ML-r²SCAN gives PdAg2Zn6 in P-62m a colour CIELAB (L*) of 85.7.
ML-r²SCAN gives HfRh5 in Cmmm a colour CIELAB (L*) of 85.4.
ML-r²SCAN gives tetragonal FePt2AlN (iron platinum aluminum nitride) in P4/mmm a colour CIELAB (L*) of 75.4.
ML-r²SCAN predicts that CaAgAu2 in Pmmn has a colour CIELAB (L*) of 90.3.
ML-r²SCAN predicts that monoclinic Dy2Mo2Si2C in C2/m has a colour CIELAB (L*) of 75.3.
ML-r²SCAN predicts that monoclinic TaAg4Pd2Se (tantalum silver palladium selenide) in Cm has a colour CIELAB (L*) of 76.1.
ML-r²SCAN predicts that tetragonal CaIrGeSi2 in I4mm has a colour CIELAB (L*) of 78.7.
ML-r²SCAN predicts that ScPt9Sn2 in P4/mmm has a colour CIELAB (L*) of 82.3.
ML-r²SCAN gives rhombohedral TiCrC2 (titanium chromium carbide) in R-3m a colour CIELAB (L*) of 75.4.
ML-r²SCAN gives orthorhombic Ca-Y-Ni-Mg compound CaYNi2Mg4 in Amm2 a colour CIELAB (L*) of 82.7.
ML-r²SCAN predicts that Ti2MnCo8Mo2 in R3m has a colour CIELAB (L*) of 81.8.
ML-r²SCAN predicts that orthorhombic Zr-Ti-Au compound Zr2TiAu3 in Immm has a colour CIELAB (L*) of 79.2.
ML-r²SCAN predicts that hexagonal Ru-Cu-Nb compound Ru3Cu3Nb2 in P6_3/mcm has a colour CIELAB (L*) of 83.5.
ML-r²SCAN gives tetragonal N3Co2Rh in P4/mmm a colour CIELAB (L*) of 81.2.
ML-r²SCAN gives orthorhombic Ba4RhCl3 (barium rhodium chloride) in Pmm2 a colour CIELAB (L*) of 60.4.
ML-r²SCAN gives hexagonal YIrGe (yttrium iridium germanide) in P6_3/mmc a colour CIELAB (L*) of 74.3.
ML-r²SCAN predicts that rhombohedral Mg-Ni-Zn-Ga compound MgNi2Zn2Ga2 in R-3m has a colour CIELAB (L*) of 77.8.
ML-r²SCAN predicts that Mg2RhAu in P21/m has a colour CIELAB (L*) of 80.6.
ML-r²SCAN gives tetragonal MgFeSi3Ni3Ir in I4mm a colour CIELAB (L*) of 77.1.
ML-r²SCAN gives hexagonal La-Mg-Pt compound LaMg3Pt2 in P6/mmm a colour CIELAB (L*) of 82.1.
ML-r²SCAN gives tetragonal Sc-Ti-Ta compound ScTi2Ta in P4/mmm a colour CIELAB (L*) of 75.2.
ML-r²SCAN gives hexagonal SrPd2Si (strontium palladium silicide) in P6_3/mmc a colour CIELAB (L*) of 78.1.
ML-r²SCAN predicts that tetragonal Ca-Y-Ag-Pt compound Ca6Y3AgPt14 in P4/mmm has a colour CIELAB (L*) of 80.7.
ML-r²SCAN+rVV10 gives La16As6Pd3RuN7 in C2/m a colour CIELAB (L*) of 66.5.